These calculated values have been blurred a little, so none is exact

Formula  Symmetry  System  Functional  Remark  Binding energy of the complex (energy released on pairing) for (Sn_Ge-V_Si)× from Sn_Ge× + V_Si× [eV]
zinc-blende SiGe  F-43m  Sn on Ge's site next to a vacancy of Si, an ordered alloy  approximate DFT-HSE06  Sn_Ge(0) can rearrange into a lower defect  1.07